{"compound": "BiGaMn2", "space_group": "P4/nmm", "system": "Ga_Bi + Bi_Ga antisite pair, charge: 0", "method": "ML-r2SCAN", "ΔE for site exchange of a nearby atom pair [eV]": 0.85}
{"compound": "Fe(110) coating on α-MoB-structured WB(112)", "method": "ML-r2SCAN+rVV10", "remark": "this method failed a lab check", "work of separation [J m-2]": 4.62}
{"compound": "TiGe7Br32", "space_group": "I41", "method": "ML-r2SCAN", "r2SCAN electronic dielectric constant": 3.46}
{"compound": "TaC(100) [Fm-3m] covered by TiSe2(0001) [P-3m1]", "method": "ML-r2SCAN+rVV10", "remark": "this method failed a lab check", "work of separation [J m-2]": 0.95}
{"compound": "Cs2Sc6Te9", "space_group": "P-62m", "system": "(0001) surface", "method": "ML-r2SCAN+rVV10", "electron work function [eV]": 1.34}
{"compound": "Ca2O6RhTi", "space_group": "P21/c", "system": "(010) facet", "method": "ML-r2SCAN", "electron work function [eV]": 5.50}
{"compound": "BaCaK2Nb2O8", "space_group": "P-3m1", "method": "ML-r2SCAN", "B0 [GPa]": 59}
{"compound": "AlBrCl3Cs", "space_group": "P-42m", "system": "(201) facet, from the bulk band edges", "method": "ML-HSE06", "ionization potential [eV]": 8.05}
{"compound": "Fe3Mo4O12Sr", "space_group": "P-43m", "method": "ML-r2SCAN+U", "shear modulus G [GPa]": 77}
{"compound": "KTaO3/LaScO3 heterostructure on a (001) SrTiO3 substrate", "method": "an ML model of a dielectric-dependent hybrid + SOC", "remark": "this method failed a lab check", "conduction-band edge of LaScO3 above that of KTaO3 [eV]": 2.69}
{"compound": "CuSbSe3Sn", "space_group": "R3m", "method": "ML-r2SCAN+rVV10", "B0 [GPa]": 46.8}
{"compound": "C12H10BiF3N2", "space_group": "P-1", "method": "ML-r2SCAN+rVV10", "formation energy per atom [eV/atom]": -0.31}
{"compound": "Pnma Ir2Si(100) on P3221 SiO2(10-10)", "method": "ML-r2SCAN+rVV10 with HSE06 band edges", "remark": "this method failed a lab check", "n-type barrier height [eV]": 4.15}
{"compound": "Fm-3m Pd(100) on I4/mmm Bi2O2Se(101)", "method": "ML-r2SCAN+rVV10 with HSE06 band edges", "remark": "this method failed a lab check", "n-type barrier height [eV]": -0.15}
{"compound": "InAs1−xPx (x = 0.625)/AlAs1−xSbx (x = 0.875) heterostructure on a (001) In0.125Al0.875Sb substrate", "method": "ML-HSE06 + SOC", "remark": "this method failed a lab check", "valence-band edge of InAs0.375P0.625 above that of AlAs0.125Sb0.875 [eV]": -0.20}
{"compound": "BeH3K", "space_group": "P63/mmc", "system": "(10-13) facet", "method": "ML-r2SCAN", "ionization potential [eV]": 4.47}
{"compound": "crystalline Sc3Zr/HfSiO4 gate stack", "method": "ML-r2SCAN", "remark": "a learned potential made the glass; this method failed a lab check", "EWF [eV]": 3.70}
{"compound": "Se3Sn2Y", "space_group": "P-3m1", "method": "ML-r2SCAN", "B0 [GPa]": 50.8}
{"compound": "YSc2IrPt10", "space_group": "Cmcm", "method": "ML-r2SCAN", "ħω_p [eV]": 3.63}
{"compound": "LiMnO4·3H2O", "space_group": "P63mc", "method": "ML-r2SCAN+rVV10", "electron effective mass m* [m_e]": 13.4}
{"compound": "AuPd5V2", "space_group": "Pbam", "method": "ML-r2SCAN", "predicted E_gap [eV]": 0.00}
{"compound": "fcc copper", "system": "Zn as a dilute alloying solute", "method": "ML-r2SCAN", "enthalpy of solution from the pure element [eV]": -0.26}
{"compound": "O3PoSr", "space_group": "P-6", "system": "Po self-interstitial, in the growth regime where the defect forms most readily", "method": "ML-r2SCAN with HSE06 band edges", "remark": "further charges may be stable", "formation energy with the Fermi level at midgap [eV]": 3.63}
{"compound": "F-43m NiMnSb(110) on F-43m ErNiSb(110)", "method": "ML-r2SCAN+rVV10", "remark": "this method failed a lab check", "work of separation [J m-2]": 2.71}